# ML estimates (not calculations)

| crystal | theory | VBO (BiVO<sub>4</sub> relative to Cu<sub>2</sub>O) [eV] |
|---|---|---|
| monoclinic BiVO<sub>4</sub>(11-1) deposited on Cu<sub>2</sub>O(110) | ML-r2SCAN+rVV10 with HSE06 band edges | -1.84 |